Surrogate-model predictions

We ran ML-predicted r2SCAN on Nb hopping via vacancies in SiC (F-43m) (3C, on Si's site, paired with a vacancy of Si, charge +1) and found that its activation energy for migration is 5.71 eV. When a complex of a Zr atom occupying a Hf site and a H interstitial in m-HfO2 is calculated with estimated HSE06, the binding energy (positive if they attract) (Zr_Hf(0) + H_i(-1) → Zr_Hf–H_i(-1)) is 0.11 eV. We ran estimated HSE06 on K at an interstitial site paired with B on the Si sublattice at nearest-neighbour distance in diamond cubic Si (Fd-3m) and found that its binding energy with pair and constituents neutral is 1.49 eV. When substitutional As on the O site directly beside the B-on-Al substitution in α-Al2O3 is calculated with ML-HSE06, the binding energy for As_O(-1) + B_Al(-2) → As_O–B_Al(-3) is 0.99 eV.